Properties predicted by machine learning for real and hypothetical materials:

Calculations on ScTe2S (Cmcm) with ML-r²SCAN+rVV10 yield a plasma frequency of 6.74 eV.

Calculations on BaIn4Ge6P3Au2 (R-3m) with ML-r2SCAN yield a plasma frequency of 2.62 eV.

With ML-r2SCAN, we obtain for Cd4InAlO2 (P-6m2) a plasma frequency of 5.22 eV.

Calculations on Ag5In6 (C2/m) with ML-r2SCAN yield a plasma frequency of 6.22 eV.

Calculations on InSn2Ge9Ru8Rh4 (R3) with ML-r2SCAN yield a plasma frequency of 1.98 eV.

With ML-r2SCAN, we obtain for SrCoPdAl5 (Imm2) a plasma frequency of 4.43 eV.

With ML-r2SCAN, we obtain for La2Pd3AuSi4 (P-4m2) a plasma frequency of 4.80 eV.

Calculations on CaMg4In6Ga2 (P31m) with ML-r2SCAN yield a plasma frequency of 5.47 eV.